Estimates, from a fitted model

For each compound: ML-estimated energy of formation [eV per atom]; ML-estimated room-temperature thermal conductivity [W/(cm K)]
Fe15Nd2Si2 -0.17 0.10
S10H8 -0.09 0.019
Rh2Al -0.68 0.22
K2SnC3O9 -1.8 0.020
Hf6Cu3Sn3Ge8 -0.49 0.13
Ta2SiO7 -3.0 0.035
Ca13Ga14 -0.52 0.23
Zr2Rh8Se -0.66 0.15